Rough figures, taken from calculations and perturbed at random

approximate HSE06 gives one Sc atom in place of a host Hf atom immediately neighbouring N occupying one O site in polar orthorhombic HfO2 (remark: the host may rearrange around N_O–Sc_Hf(+4); N_O–Sc_Hf(+4) may not be converged; the host may rearrange around N_O(+5); N_O(+5) may not be converged) a pair binding energy (N_O(+5) + Sc_Hf(-1) → N_O–Sc_Hf(+4)) of 1.88 eV.